Estimates, from a fitted model

For each compound: ML-estimated formation enthalpy per atom [eV per atom]; ML-estimated bulk modulus [GPa]; ML-estimated total thermal conductivity [W/(m K)]; ML-estimated Debye temperature θ_D [K]; ML-estimated hardness [GPa]
KYSe2: -2.02, 40, 3.20, 256, 1.6
HfIn4C4: 0.24, 120, 7.1, 335, 6.6
CdAl2Fe: -0.14, 110, 13.4, 363, 4.7
Cr2S4O11: -1.58, 28, 3.95, 361, 4.9
NbCo5: -0.11, 200, 24.4, 430, 5.3
Na2GdBrO2: -2.63, 53, 1.82, 311, 2.1
ScO2: -3.31, 200, 11.3, 685, 10
KSr3HF8: -3.65, 50, 1.70, 338, 1.5
Sr4Be3Cu2F18: -3.50, 65, 1.87, 384, 3.9
Fe0.5Bi3.5Tl2O9: -1.14, 71, 1.19, 228, 3.3
ScPAu (F-43m, cubic): -0.94, 120, 3.71, 282, 4.6
Ga2Rh: -0.57, 140, 21.9, 356, 5.2
Sn4Ag: -0.02, 57, 28.1, 161, 0.8
Li0.94CoS0.64O1.36: -1.49, 78, 4.93, 423, 3.9
Eu3BaO3F5: -3.85, 90, 2.79, 312, 5.1
Cs4CdBr6: -1.86, 12, 0.391, 114, 0.43
YAgO2: -2.53, 120, 6.7, 304, 4.7
LuTi3P3O15: -3.03, 90, 2.59, 526, 9
TaTiW10C4: -0.18, 330, 16.4, 402, 15
Mg2HN (Fd-3m, cubic): -0.67, 80, 7.7, 695, 7.3
PAu3 (Fm-3m, cubic): 0.03, 100, 21.4, 144, 2.1
Fm-3m TiH1.1Cr0.4: -0.33, 150, 11.8, 567, 8
NiRuF6: -2.04, 29, 3.24, 327, 4.7
CoOs3: 0.03, 350, 54, 451, 6.4